Rough figures, taken from calculations and perturbed at random.

In this work, the (+/2+) level relative to the valence band maximum for the W_In–Sn_In complex in IGZO (InGaZnO4) (P2/m, chemically ordered alloy) (remark: at or just beyond a band edge in HSE06) at the approximate DFT-r2SCAN level is about 1.96 eV.
In approximate DFT-HSE06, the association energy (> 0 is attractive) for neutral pair from neutral constituents associated with the Ge_Al–Cl_O complex in alpha-aluminium oxide is about 4.1 eV.
Result for the V_N–Be_B complex in h-boron nitride, approximate DFT-HSE06 level, association energy (> 0 is attractive) for Be_B^- + V_N^0 ⇌ (Be_B-V_N)^-: about 2.0 eV.
For NbPt/a-SiO2 (remark: a learned potential made the glass), the unrelaxed W_sep expected from approximate DFT-r2SCAN is 1.6 J/m^2.
Checked the approximate DFT-HSE06 ΔE_seg (bulk Ge → interface) for interstitial sodium at the interface of germanium grown on (111)-oriented silicon (impurity sheet density 1.95×10¹⁴ cm⁻²) and got -0.1 eV.
For wide sample 9 of the a-Ti0.50(Si,Ge)0.50/Si0.5Ge0.5 interface with the Ge atom at film site 5 replaced by B (coordination shell of 2 Ti, 2 Ge and 2 Si), approximate r2SCAN (VASP, relaxed, force limit: 0.01) gives the change in electron barrier height (ΔΦB,n) as -0.11 eV.
Applied to arsenic occupying germanium or silicon sites at the interface of silicon grown on (001)-oriented Si0.75Ge0.25 (impurity sheet density 0.83×10¹⁴ cm⁻²) (remark: the alloy is an ordered stand-in), approximate DFT-r2SCAN gives the ΔE_seg (bulk Si → interface) as about 0.0 eV.
